crystal & symmetry & case & theory & remark & result \\
\hline
Pd2Mg3 & R-3 & - & ML-r²SCAN & - & bulk modulus 80 GPa \\
Bi2GaCa2 & Cmc2_1 & - & ML-r²SCAN+rVV10 & - & formation energy -0.7 eV atom⁻¹ \\
Ti7MnSr7RaO24 & Pm & 300 K & ML-r²SCAN+U & - & lattice thermal conductivity without isotope scattering 3 W m⁻¹ K⁻¹ \\
rhombohedral RbErO2 (0001)/Cs2PtS2 (011) [Immm] stack & - & - & ML-r²SCAN+rVV10 & this method failed a lab check & work of separation 0.5 J m⁻² \\
MoHoGe2(001) surface & Pnma & - & an ML model of the study of adsorption in HSE06+D4 (starting from r²SCAN's structures) & - & E_ads(H) from HSE06+D4 -0.7 eV \\
F-43m YPtSb(110) on P63/mmc MoTe2(0001) & - & - & ML-r²SCAN+rVV10 with HSE06 band edges & - & hole barrier from YPtSb into MoTe2 1.1 eV \\
(NH4)2InF5 & C2/c & - & ML-r²SCAN+rVV10 & - & shear elastic modulus 20 GPa \\
zirconium monohydride/4H-SiC (000-1) & - & - & ML-r²SCAN with HSE06 band edges & this method failed a lab check & Schottky barrier height for electrons 1.5 eV \\